A fitted model's guesses for possibly hypothetical materials:

A single Mg ↔ Zr site swap in ZrMg₂ [Cmcm] (charge: 0) was studied in ML-r2SCAN, where its defect formation energy E_form of a closely spaced antisite pair equals 0.7 eV.
Within ML-r2SCAN+rVV10, a single F ↔ O site swap in Zr₆O₁₀N₁₀F₂ [P2₁/c] (charge: 0) is found to have a defect formation energy E_form of a closely spaced antisite pair of 0.6 eV.
Sr and Pt on each other's sites in Sr2PdPt4Ga3 [P-4m2] (charge: 0) was studied in ML-r2SCAN, where its defect formation energy E_form of a closely spaced antisite pair equals 3.4 eV.
A single As ↔ Se site swap in As₂Se₃ [P2₁/m] (charge: 0) was studied in ML-r2SCAN+rVV10, where its defect formation energy E_form of a closely spaced antisite pair equals 1.1 eV.
Within ML-r2SCAN, Pd and Ge on each other's sites in Y2Pd5Ge2 [P4/mmm] (charge: 0) is found to have a defect formation energy E_form of a closely spaced antisite pair of 1.4 eV.
A single Cu ↔ Al site swap in CuAlCr₄Se₈ [F4̄3m] (charge: 0) was studied in ML-r2SCAN, where its defect formation energy E_form of a closely spaced antisite pair equals 0.8 eV.
A single Al ↔ B site swap in Nb₅Al₃B₉ [P3̄m1] (charge: 0) was studied in ML-r2SCAN, where its defect formation energy E_form of a closely spaced antisite pair equals 2.8 eV.
Within ML-r2SCAN, a single N ↔ Rh site swap in RhN₄ [Pnnm] (charge: 0) is found to have a defect formation energy E_form of a closely spaced antisite pair of 3.9 eV.
Sc and Ge on each other's sites in ScTa6Ge [F4132] (charge: 0) was studied in ML-r2SCAN, where its defect formation energy E_form of a closely spaced antisite pair equals 0.6 eV.
Al and Zr on each other's sites in AlZr4C3 [P63/mmc] (charge: 0) was studied in ML-r2SCAN, where its defect formation energy E_form of a closely spaced antisite pair equals 3.4 eV.
Within ML-r2SCAN, a single Au ↔ Cu site swap in CuAuSn [I4/mmm] (charge: 0) is found to have a defect formation energy E_form of a closely spaced antisite pair of 0.4 eV.
Within ML-r2SCAN, a single In ↔ Ni site swap in CaNi₅In [R3̄m] (charge: 0) is found to have a defect formation energy E_form of a closely spaced antisite pair of 1.0 eV.
A single Hf ↔ Y site swap in Y₃HfN₄ [C2/m] (charge: 0) was studied in ML-r2SCAN, where its defect formation energy E_form of a closely spaced antisite pair equals -0.1 eV.
Within ML-r2SCAN, a single K ↔ Br site swap in ordered Cs₃.₅K₃.₅Br₃O₂ [P1̄] (charge: 0) is found to have a defect formation energy E_form of a closely spaced antisite pair of 1.5 eV.
Within ML-r2SCAN, a single Gd ↔ B site swap in Gd₁₁B₅O₂₄ [C2] (charge: 0) is found to have a defect formation energy E_form of a closely spaced antisite pair of 3.3 eV.
Within ML-r2SCAN, a single Ga ↔ Pd site swap in YPdGa [P6̄2m] (charge: 0) is found to have a defect formation energy E_form of a closely spaced antisite pair of 0.8 eV.
Within ML-r2SCAN+rVV10, a single Sb ↔ La site swap in ordered La₄SbTe₂.₅Se₀.₅ [P4/mmm] (charge: 0) is found to have a defect formation energy E_form of a closely spaced antisite pair of 5.8 eV.
A single Te ↔ Ir site swap in IrMoTe₄ [Cm] (charge: 0) was studied in ML-r2SCAN, where its defect formation energy E_form of a closely spaced antisite pair equals 3.1 eV.
A single Ge ↔ Ba site swap in Ba₄Sc₃Ga₆Si₅Ge₂ [C2] (charge: 0) was studied in ML-r2SCAN, where its defect formation energy E_form of a closely spaced antisite pair equals 3.0 eV.
A single Sb ↔ Pd site swap in Sr₃Mg₈Sb₆Pd₄ [I4̄3m] (charge: 0) was studied in ML-r2SCAN, where its defect formation energy E_form of a closely spaced antisite pair equals 2.4 eV.
Within ML-r2SCAN, a single Fe ↔ Nb site swap in MnNb₂Fe₃ [P6₃22] (charge: 0) is found to have a defect formation energy E_form of a closely spaced antisite pair of 0.6 eV.
A single Rh ↔ Mo site swap in MoRh₃ [P6₃/mmc] (charge: 0) was studied in ML-r2SCAN, where its defect formation energy E_form of a closely spaced antisite pair equals 1.2 eV.
Within ML-r2SCAN, a single C ↔ Mn site swap in MnFe₂AlC [C2/m] (charge: 0) is found to have a defect formation energy E_form of a closely spaced antisite pair of 4.9 eV.
A single Si ↔ B site swap in B₂Si₂O₇ [P4₁2₁2] (charge: 0) was studied in ML-r2SCAN, where its defect formation energy E_form of a closely spaced antisite pair equals 1.9 eV.